Machine-learning estimates, not calculations

formula & method & remark & work of separation [J/m²] \\
\hline
cubic Ir(111) on orthorhombic Ag2BaSnS4(001) & surrogate r2SCAN+rVV10 & this method failed a lab check: work of separation & 1.94 \\
cubic Fe(111) on orthorhombic Y3GaO6(110) & surrogate r2SCAN+rVV10 & this method failed a lab check: work of separation & 1.38 \\